Q: What does ML-r²SCAN with HSE06 band edges give for AlGaSb<sub>2</sub>(001) covered by YRh (remark: this method failed a lab check)?
A: The n-type barrier height is 0.23 eV.

Q: What does ML-PBEsol give for the (0001) surface of Hf3GeNb4 [P-6m2]?
A: The E<sub>surf</sub> is 2.12 J/m^2.

Q: What does ML-r²SCAN+rVV10 give for Sn5H7N11O6 [P-1]?
A: The hole eff. mass is 5.2 mₑ.

Q: What does ML-r2SCAN give for a (11-20) slab of NaMoN<sub>2</sub> [P6<sub>3</sub>/mmc, hexagonal]?
A: The E<sub>surf</sub> is 0.84 J/m^2.